In place of calculations or measurements, all entries below give a machine-learned model's estimate of what the named method would yield. Some random noise has been added.

The short answer is that the ML-r2SCAN+rVV10 relaxed film-substrate work of separation for the La(111)/Ti-ended aluminium diboride-type TiB2(0001) interface with Zr at an areal density of 4.2 nm^-2 (remark: this method has passed no lab check, and failed one on pairs that react) is 2.39 J/m2.
When the first-neighbour pair formed by an extra Ag atom between lattice sites and substitutional Te on the P site in zinc-blende InP (remark: all defects neutral) is treated with ML-HSE06, the binding energy is 0.4 eV.
Method: ML-HSE06; property: pair binding strength (energy by which the neutral pair lies below its separate neutral constituents); structure: Mo at an interstitial site and the W interstitial on neighbouring sites in bulk 2H-WSe2; value: 2.98 eV.
Checked the ML-r2SCAN relaxed film-substrate work of separation for In(101) in contact with Mn5Si3-type Ti5Si3(10-10) across an interface containing an amount of B equivalent to 1.27 ML (remark: not checked against measurements) and got 0.86 J/m2.
ML-r2SCAN segregation energy (dopant energy at the best interface site minus that inside the semiconductor) for the HfSi/SiGe(110) heterointerface hosting the As_Si substitutional defect (remark: an idealized interface): about -0.89 eV.
What does ML-r2SCAN give for the best-site segregation energy of interstitial Hf at the Ga/SiGe(001) interface (remark: an idealized interface)? -2.45 eV.
For one Al atom in an interstitial position immediately neighbouring As at a site normally held by Ge in germanium (remark: all defects neutral), we find the ML-HSE06 binding energy to be 0.87 eV.
The table lists the ML-r2SCAN bulk-to-interface transfer energy (dopant energy at the best interface site minus that in the semiconductor) for Be on a host lattice site in the interfacial region of amorphous Hf0.6Mg0.4O1.6/Si(001) (remark: an idealized interface; a learned potential made the glass) as -1.3 eV.
Applied to one Au atom in place of a host Si atom as a nearest neighbour of In occupying one Ge site in SiGe, ML-HSE06 gives the neutral-pair binding energy as 0.70 eV.
The ML-HSE06 prediction for the pair binding energy of the In-on-Hf substitution directly beside a single Fe atom replacing Hf in polar orthorhombic HfO2 (remark: all defects neutral) is 0.7 eV.
Checked the ML-HSE06 neutral-pair binding energy (positive when the pair is more stable than its separate neutral parts) for a pair of adjacent defects in SiGe comprising a single Sb atom replacing Ge and Cu substituting for Ge and got about 1.3 eV.
Applied to the Cr(110)/HfO2(-111) (baddeleyite structure) interface after the addition of Cl at a coverage of 0.57 ML (remark: this method failed a lab check: a work of adhesion's change between two substrates), ML-r2SCAN+rVV10 gives the relaxed work of adhesion as 0.4 J/m².
Applied to the Ce vacancy and Fe substituting for Ce side by side in fluorite CeO2, ML-HSE06 gives the pair binding energy (energy of the isolated neutral defects minus that of the neutral pair) as about 0.0 eV.
For a system consisting of O at an interstitial site at the buried interface of WGe2-covered Si(001) (remark: an idealized interface), the ML-r2SCAN energy of segregation (dopant at the optimal interface site minus dopant in the semiconductor) is -0.7 eV.
ML-HSE06 predicts the binding energy (energy released when two neutral defects form a neutral pair) for the 1NN complex of the Be-on-Zn substitution with the V_Ga defect in crystalline InGaZnO4, with Ga and Zn ordered in rows to be about 0.74 eV.
Estimated work of separation (relaxed separated slabs minus the joined interface, per unit area, with the impurity on its preferred side) for In(101) in contact with Hf-ended aluminium diboride-type HfB2(0001) across an interface containing a sheet density of 9.2e14 N atoms per cm² (remark: not checked against measurements) (ML-r2SCAN): 1.0 J/m2.
